# Neural-network predictions for real and hypothetical materials (not simulated directly)

Formula & Space group & Method & Maximum longitudinal piezoelectric stress coefficient [C/m2] \\
\hline
monoclinic AgGa3As2Se2 & C2 & ML-r2SCAN+rVV10 and r2SCAN & 0.15 \\
monoclinic NaTlHPO3 & C2 & ML-r2SCAN+rVV10 and r2SCAN & 0.15 \\
tetragonal Hg5In2S8 & I-4m2 & ML-r2SCAN+rVV10 and r2SCAN & 0.60 \\
monoclinic Sr3HfSn2O9 & C2 & ML-r2SCAN+U and HSE06 & 0.54 \\
tetragonal LuBi(PO4)2 & I-4m2 & ML-r2SCAN & 0.45 \\
rhombohedral Sc2TiCr2Ag2Au2S10 & R3c & ML-r2SCAN & 0.36 \\
rhombohedral SrV5Fe2Mo3O18 & R3 & ML-r2SCAN+U and HSE06 & 0.54 \\
tetragonal MgCd3W9Se10S42 & I-42m & ML-r2SCAN & 0.09 \\
BiCo2ScO6 & R3 & ML-r2SCAN+U and HSE06 & 1.43 \\
trigonal SrPrGeH & P3m1 & ML-r2SCAN & 0.56 \\
trigonal YMg7TlHg21S30 & P3 & ML-r2SCAN+rVV10 and r2SCAN & 0.71 \\
orthorhombic BeSiSb2 & Pmn21 & ML-r2SCAN+rVV10 and r2SCAN & 0.19 \\
orthorhombic Ca(OLi)F & P212121 & ML-r2SCAN & 0.26 \\
monoclinic Fe(IO3)2 & P21 & ML-r2SCAN and HSE06 & 1.39 \\
orthorhombic AgGeON & Pmc21 & ML-r2SCAN & 0.51 \\
CuH10C10Ru2O2Br & C2 & ML-r2SCAN+rVV10 and r2SCAN & 0.15 \\
MgHgSi2P4 & I-4 & ML-r2SCAN+rVV10 and r2SCAN & 0.19 \\
tetragonal Ti2Ni2InAs & I-42d & ML-r2SCAN & 0.54 \\
zinc-blende mercuric oxide & - & ML-r2SCAN & 0.48 \\
Mo12H24Br2CaN6O7 & C2 & ML-r2SCAN+rVV10 and r2SCAN & 0.18 \\
triclinic MoSbO5 & P1 & ML-r2SCAN & 2.18 \\
Cu2SnGeS4 & Pmn21 & ML-r2SCAN & 0.32 \\
monoclinic KYGeS4 & P21 & ML-r2SCAN+rVV10 and HSE06 & 0.27 \\
orthorhombic InGaSeS2 & Cmc21 & ML-r2SCAN+rVV10 and r2SCAN & 0.16 \\
triclinic MgGa2Te2O2 & P1 & ML-r2SCAN & 0.48 \\
cubic ordered Mg0.25Cd0.75Te & P-43m & ML-r2SCAN & 0.11 \\
tetragonal Sr4BiPTe & I4mm & ML-r2SCAN+rVV10 and r2SCAN & 0.29 \\
tetragonal ordered Mg0.25Zn0.75Te & I-42m & ML-r2SCAN & 0.01 \\
Y3PrO6 & Cmc21 & ML-r2SCAN & 0.47 \\
Al2SbAs & P-4m2 & ML-r2SCAN+rVV10 and r2SCAN & 0.11 \\
monoclinic Zn2CrVO7 & Cm & ML-r2SCAN+U and HSE06 & 1.41 \\
monoclinic Ca2TiVO7 & Cm & ML-r2SCAN+U and HSE06 & 0.52 \\